Surrogate-model predictions

ML-estimated r2SCAN+rVV10 run on Fm-3m YH2 (111)/P4/mmm MnPt (101) interface finished: work of interfacial separation = 2.19 J/m^2